Estimates, from a fitted model

For each compound: ML-estimated Debye temperature [K]; ML-estimated bulk modulus [gigapascals]
Y3Ni2Mn2N3 387, 130
InMgGaSe4 [No. 166] 208, 37.4
Ni6Mo6N 476, 305
CeCrAu3 175, 106
O6Pr2Re3 353, 158
LaPt2P2 [No. 129] 274, 144
NaCa3MnAlSi3 389, 53
Al0.2B0.8 947, 185